Surrogate-model predictions

compound & symmetry & case & method & remark & result \\
\hline
β-Ga2O3 & C2/m & Al on the Ga site next to a N interstitial & ML-estimated HSE06 & - & binding energy of the +2 complex 0.05 eV \\
polar orthorhombic HfO2 & - & Se on O's site next to Ta on Hf's site & ML-predicted HSE06 & - & binding energy (positive if they attract) (Se_O(0) + Ta_Hf(+1) → Se_O–Ta_Hf(+1)) 0.4 eV \\
monoclinic ZrO2 & P21/c & Nb on Zr's site next to Se on O's site & ML-predicted HSE06 & - & defect-pair binding energy for Nb_Zr(+1) + Se_O(+2) → Nb_Zr–Se_O(+3) -0.17 eV \\
Y2O3 & Ia-3 & migration of interstitial I, bixbyite, charge -1 & surrogate r2SCAN & - & migration energy 1.48 eV \\
silicon & - & Pd_Si-V_Si complex & surrogate HSE06 & shallow levels aren't counted & ε(-1/-2) referenced to the valence band edge 0.82 eV \\
wurtzite AlN & - & Te_N substitutional defect paired with Be substituting for Al at nearest-neighbour distance & ML-predicted HSE06 & - & binding energy of the pair in charge state +1 2.16 eV \\
wurtzite GaN & - & nearest-neighbor pair of a sodium atom at an interstitial site and a Ti_Ga substitution & surrogate HSE06 & shallow levels aren't counted & +2/+1 thermodynamic level below the CBM 0.87 eV \\
rutile GeO2 & - & Hf on the Ge sublattice and C at a site normally held by Ge on neighbouring sites & ML-estimated HSE06 & shallow levels aren't counted & energy of the +1/0 transition above the valence band top 0.4 eV \\
zinc-blende GaAs & - & Mg on Ga's site next to interstitial N & estimated HSE06 & - & binding energy associated with Mg_Ga(-1) + N_i(-1) → Mg_Ga–N_i(-2) -0.06 eV \\
ceria (CeO2) & Fm-3m & extra Be atom between lattice sites with a vacancy left by a missing Ce atom as its nearest neighbour & estimated HSE06 & shallow levels aren't counted & +1/0 level relative to the VBM 1.03 eV \\
HfZrO4 & Pc & C_O-Li_i complex, an ordered alloy & estimated HSE06 & shallow levels aren't counted & thermodynamic charge transition level (+1/-1) from the valence band 2.91 eV \\
bixbyite In$_{2}$O$_{3}$ & - & interstitial vanadium atom neighboring a fluorine substitutional on oxygen & ML-predicted HSE06 & - & binding energy (positive if they attract) (F_O(+1) + vanadium_i(+1) → F_O–vanadium_i(+2)) -0.29 eV \\
crystalline InGaZnO4, with Ga and Zn ordered in rows & - & substitutional B on the In site paired with the P_Ga substitutional defect at nearest-neighbour distance & ML-HSE06 & - & binding energy (positive if they attract) (between neutral defects) 0.4 eV \\
zinc-blende ZnSe & - & single F atom replacing Se adjacent to the Ta-on-Zn substitution & estimated HSE06 & - & binding energy with pair and constituents neutral 1.2 eV \\
α-Al2O3 & - & complex of boron on the aluminum site and zirconium substituting for aluminum & surrogate HSE06 & - & binding energy (positive if they attract) (between neutral defects) 0.68 eV \\
ZnTe & - & Sb_i with charge -1, zinc-blende & surrogate HSE06 & - & migration enthalpy 0.71 eV \\
hexagonal La2O3 & - & C on La's site next to C on La's site & estimated HSE06 & - & energy gain upon C_La(-3) + C_La(+1) → C_La–C_La(-2) 2.67 eV \\
bulk 2H-MoS2 & - & Ta on the Mo sublattice paired with the Na-on-Mo substitution at nearest-neighbour distance & surrogate HSE06 & - & pair binding energy (Na_Mo(-2) + Ta_Mo(-1) → Na_Mo–Ta_Mo(-3)) -0.65 eV \\
Si2N2O & Cmc21 & Al on Si's site next to S on O's site & ML-estimated HSE06 & shallow levels aren't counted & +1/0 charge-state transition energy above the VBM 1.23 eV \\
anatase (TiO2) & - & Zn on the Ti sublattice in the first coordination shell of Cl at an interstitial site & surrogate HSE06 & shallow levels aren't counted & +1/-1 level relative to the VBM 1.13 eV \\
Y3Al5O12 & - & Ge interstitial [+2], garnet & estimated r2SCAN & - & long-range migration barrier 0.97 eV \\
wurtzite ZnO & - & As(i) in charge state +5 & ML-r2SCAN & - & migration barrier 1.97 eV \\
cuprite Cu2O & - & single Hf atom replacing Cu directly beside a single Nb atom replacing Cu & ML-estimated HSE06 & shallow levels aren't counted & location of ε(+2/+1) above the valence band edge 0.88 eV \\
zinc-blende CdTe & - & Ti on interstitial sites carrying total charge +1 & estimated r2SCAN & - & migration barrier 1.06 eV \\
rutile SnO2 & - & Ca_Sn substitution next to Ta on the Sn site & ML-HSE06 & - & reaction energy gain for Ca_Sn(0) + Ta_Sn(+1) → Ca_Sn–Ta_Sn(+1) 0.58 eV \\
CaF2 & Fm-3m & Mn on Ca's site next to interstitial vanadium (V, which isn't a vacancy) & ML-HSE06 hybrid DFT & - & binding energy (positive if they attract) (between neutral defects) 2.34 eV \\
gallium antimonide-I & - & zirconium substitutional on gallium paired with an interstitial vanadium atom & surrogate HSE & - & association energy (Zr_Ga (q = +1) + vanadium_i (q = +1) → (Zr_Ga-vanadium_i) (q = +2), positive = bound) -0.01 eV \\
zinc-blende ZnS & - & Si on Zn's site next to interstitial Cl & surrogate HSE06 & - & neutral-state association energy 2 eV \\
ZrSiO4 & I41/amd & W at a site normally held by Si next to a single Mn interstitial & surrogate HSE06 & shallow levels aren't counted & 0/-1 level below the conduction band minimum 1.05 eV \\
C & Fd-3m & Li at an interstitial site paired with S on the C sublattice at nearest-neighbour distance & ML-predicted HSE06 & shallow levels aren't counted & energy of the +2/+1 transition below the conduction band bottom 3.68 eV \\
Ge-I & - & complex of substitutional Li on the Ge sublattice and Sn at a Ge site & surrogate HSE06 & - & E_B (neutral) 0.45 eV \\
BAs & - & Cr(i) in charge state +1, zinc-blende & estimated r2SCAN & - & migration barrier 2.06 eV \\